Surrogate-model predictions

{"compound": "Ge₂ON₂ (100) (Cmc2₁) on a SnWO₄ (010) (Pnna) substrate", "method": "estimated r2SCAN+rVV10", "work of separation per unit area [J m-2]": 1.6}
{"compound": "PdGa (100) (P2₁3) on a NbAs (103) (I4₁md) substrate", "method": "estimated r2SCAN+rVV10", "work of separation per unit area [J m-2]": 1.7}
{"compound": "V₃Sn (100) (Pm-3n) on a SrO (100) (Fm-3m) substrate", "method": "estimated r2SCAN+rVV10", "remark": "this method failed a lab check: work of separation", "work of separation per unit area [J m-2]": 1.6}
{"compound": "DyH₂ (111) (Fm-3m) on a Ta₃B₂ (110) (P4/mbm) substrate", "method": "estimated r2SCAN+rVV10", "work of separation per unit area [J m-2]": 2.9}
{"compound": "VTc (110) (Pm-3m) on an InSb (100) (F-43m) substrate", "method": "estimated r2SCAN+rVV10", "remark": "this method failed a lab check: work of separation", "work of separation per unit area [J m-2]": 2.5}
{"compound": "R-3m CaGa2As2(11-20) on R-3m KLaTe2(0001)", "method": "estimated r2SCAN+rVV10", "work of separation per unit area [J m-2]": 0.4}
{"compound": "Pb (110) (Fm-3m) on a PtGe (001) (Pnma) substrate", "method": "estimated r2SCAN+rVV10", "work of separation per unit area [J m-2]": 1.5}
{"compound": "FeNi₃ (111) (Pm-3m) on an YPt₃ (111) (Pm-3m) substrate", "method": "estimated r2SCAN+rVV10", "work of separation per unit area [J m-2]": 3.6}
{"compound": "Zn (0001) (P6₃/mmc) on a NbSi₂ (10-11) (P6₂22) substrate", "method": "estimated r2SCAN+rVV10", "work of separation per unit area [J m-2]": 2.2}
{"compound": "Sb₂Te (0001) (P-3m1) on a SrMg₂Sb₂ (0001) (P-3m1) substrate", "method": "estimated r2SCAN+rVV10", "remark": "this method failed a lab check: work of separation", "work of separation per unit area [J m-2]": 0.4}
{"compound": "Cr (110) (Im-3m) on a LaMg₂ (100) (Fd-3m) substrate", "method": "estimated r2SCAN+rVV10", "work of separation per unit area [J m-2]": 2.5}
{"compound": "AuSn (0001) (P6₃/mmc) on a Cr₂O₃ (0001) (R-3c) substrate", "method": "estimated r2SCAN+rVV10", "remark": "this method failed a lab check: work of separation", "work of separation per unit area [J m-2]": 1.4}
{"compound": "YPd₃ (111) (Pm-3m) on an YGe (010) (Cmcm) substrate", "method": "estimated r2SCAN+rVV10", "work of separation per unit area [J m-2]": 2.5}
{"compound": "Al (111)/Hf-terminated orthorhombic perovskite-structured SrHfO₃ (101) interface", "method": "estimated r2SCAN+rVV10", "remark": "this method failed a lab check: a work of adhesion's change between two substrates", "interface separation energy [J m-2]": 1.3}
{"compound": "P4/mmm TaRu(111) on P63mc GaN(11-20)", "method": "estimated r2SCAN+rVV10", "remark": "this method failed a lab check: work of separation", "work of separation per unit area [J m-2]": 3.7}
{"compound": "Co (0001)/Si₃N₄ (10−10) (β-silicon nitride type) interface", "method": "estimated r2SCAN+rVV10", "remark": "this method failed its lab check", "interface separation energy [J m-2]": 2.6}
{"compound": "Li (110)/VSi-terminated A15-structured V₃Si (001) interface", "method": "estimated r2SCAN+rVV10", "remark": "this method has passed no lab check, and failed one on pairs that react", "interface separation energy [J m-2]": 2.2}
{"compound": "YAg (110) (Pm-3m) on a MoO₂ (100) (P4₂/mnm) substrate", "method": "estimated r2SCAN+rVV10", "work of separation per unit area [J m-2]": 2.8}
{"compound": "LaRu₂ (110) (Fd-3m) on a Cu₂SnS₃ (010) (Cc) substrate", "method": "estimated r2SCAN+rVV10", "remark": "this method failed a lab check: work of separation", "work of separation per unit area [J m-2]": 2.6}